Surrogate-model predictions

According to estimated HSE06, an extra, interstitial sodium atom beside substitutional aluminum on the carbon sublattice in diamond (C) has a binding energy evaluated at mid-gap of 1.3 eV.
According to ML-predicted HSE06, Ca on Si's site next to Te on Si's site in diamond cubic Si (Fd-3m) (remark: shallow levels aren't counted) has a (+2/+1) level measured from the valence band maximum of 0.16 eV.
At the surrogate HSE06 level, a nearest-neighbor pair of a Mn_i interstitial and iron in place of one gallium atom in beta-Ga2O3 (C2/m) (remark: shallow levels aren't counted) shows a +2/+1 thermodynamic level (from VBM) of 2.54 eV.
At the estimated HSE06 level, interstitial Cr paired with a Cr atom at an interstitial site in Hf0.5Zr0.5O2 in hafnia's polar orthorhombic form, with Hf and Zr in alternate (001) planes shows a pair binding energy at total charge +2 of 0.51 eV.
At the ML-HSE06 level, the nearest-neighbour pair of substitutional Al on the Zr site and the B_Zr substitutional defect in monoclinic ZrO2 shows a binding energy for Al_Zr(0) + B_Zr(+1) → Al_Zr–B_Zr(+1) of 1.44 eV.
According to ML-estimated HSE06, a nearest-neighbor pair of Pt substituting for C and Cl at a Si site in 4H-SiC has a binding energy with pair and constituents neutral of 2.83 eV.
According to estimated HSE06, the Re_Al-V_Al pair in α-Al2O3 (remark: shallow levels aren't counted) has a transition level above valence band (-1/-2) of 4.24 eV.
At the ML-estimated HSE06 level, the K_i-O_i complex in monoclinic HfO2 shows a binding energy for K_i(+1) + O_i(0) → K_i–O_i(+1) of 0.29 eV.
According to ML-r2SCAN, tungsten migration by the interstitial mechanism in InGaZnO4 (P2/m) (ordered crystalline, charge +2) has a hopping barrier for long-range diffusion of 1.15 eV.
According to estimated HSE06, the Li_Si-Sn_Si pair in quartz (SiO2) (P3221) (remark: shallow levels aren't counted) has a thermodynamic +1/0 level above the valence band of 1.73 eV.
According to ML-HSE06, substitutional Lu on the B sublattice next to P on the B site in cubic BN has an energy gain upon Lu_B(0) + P_B(+2) → Lu_B–P_B(+2) of 0.26 eV.
At the surrogate HSE06 level, a N_O substitution next to a Mn atom at an interstitial site in C-type Y2O3 (remark: shallow levels aren't counted) shows a +2/+1 level, VBM-referenced of 2.25 eV.
At the ML-predicted HSE06 level, the N_Te-Cr_i complex in zinc-blende ZnTe (remark: shallow levels aren't counted) shows a ε(0/-1) − E_V of 1.36 eV.
According to ML-predicted HSE06, Na in place of one Si atom next to an extra, interstitial Zr atom in zircon, ZrSiO4 (remark: shallow levels aren't counted) has a location of ε(-2/-3) above the valence band edge of 6.32 eV.
According to ML-estimated HSE06, an iron atom at an interstitial site beside a zirconium atom occupying an aluminum site in wurtzite AlN (remark: shallow levels aren't counted) has a thermodynamic charge transition level (+1/0) from the valence band of 4.32 eV.
At the ML-predicted DFT-HSE06 level, a complex of vanadium in an interstitial position and Li in an interstitial position in wurtzite GaN (#186) (remark: shallow levels aren't counted) shows a transition level above valence band (+2/+1) of 2.41 eV.
At the ML-HSE06 level, the Zn-on-Ge substitution and a single Nb atom replacing Ge side by side in rutile GeO2 shows a fixed-charge binding energy for Nb_Ge(+1) + Zn_Ge(0) → Nb_Ge–Zn_Ge(+1) of 0.45 eV.
At the surrogate HSE06 level, Mn in place of one In atom next to interstitial H in bixbyite In2O3 shows a charge-conserving binding energy for Mn_In(+2) + H_i(+1) → Mn_In–H_i(+3) of -0.61 eV.
At the surrogate DFT-r2SCAN level, migration of the vanadium interstitial in cubic boron arsenide (F-43m, cubic) (zinc-blende, singly negative) shows a migration barrier of 2.31 eV.
According to ML-predicted HSE06, the interstitial Sb atom with charge +2 in germanium has a migration barrier of 1.21 eV.
According to ML-estimated HSE06, the nearest-neighbour pair of C at a site normally held by As and Ca occupying one Ga site in CuAu-type InGaAs2 (an ordered alloy) (remark: shallow levels aren't counted) has a ε(-1/-2) referenced to the valence band edge of 0.25 eV.
According to ML-estimated r2SCAN, diffusing N interstitials in Co (hcp) has an energy barrier for diffusion (excluding formation) of 1.23 eV.
According to ML-estimated HSE06, a nearest-neighbor pair of substitutional strontium on the lanthanum sublattice and a germanium atom occupying an aluminum site in rhombohedral LaAlO3 has a E_B (neutral) of 4.9 eV.
According to surrogate HSE06, Fe replacing a Ga atom next to an Y_Ga substitution in zinc-blende GaAs (remark: shallow levels aren't counted) has a E(0/-1) − E_VBM of 0.51 eV.
According to ML-predicted HSE06, a carbon atom at an interstitial site beside substitutional gallium on the oxygen sublattice in anatase TiO2 (remark: shallow levels aren't counted) has a +8/+7 charge-state transition energy above the VBM of 1.45 eV.